Estimated by a model fitted to DFT

{"formula": "zinc-blende ZnSe", "sg": "F-43m", "case": "interstitial Cu next to interstitial H", "xc": "surrogate HSE06", "remark": "shallow levels aren't counted", "E_C − ε(+2/0) [eV]": 1.32}
{"formula": "C", "sg": "Fd-3m", "case": "Cd occupying one C site directly beside the B_C substitutional defect", "xc": "surrogate HSE06", "reaction energy gain for B_C(-1) + Cd_C(-1) → B_C–Cd_C(-2) [eV]": -0.99}